Estimates from a network trained on simulations for known or invented materials (not simulated directly):

Within ML-r2SCAN+rVV10, Bi₂LaMn [No. 139] is found to have a bulk elastic modulus of 55 GPa.
Within ML-DFT-r2SCAN, the (101̄0) facet of Sb₃Ti₅ [No. 193] is found to have an E_vac − EF of 4.32 eV.